Calculated results with some random noise added

Fluorine on the oxygen site next to scandium replacing a hafnium atom in m-HfO2 was studied in approximate HSE06, where its transition level below conduction band (+1/0) equals 5.32 eV.